Estimates, from a fitted model

ML-estimated mean atomic volume [Å³]
Sr6BN5, 19.60
Ba2Nd2Ti2Ni2O11, 12.66
FeHS, 12.55
Sr2MgGe2S6O, 23.3
Co2Se, 13.73
CeBe2Ge2, 16.74
ErB2O2, 10.76
CsCeHgO3, 20.5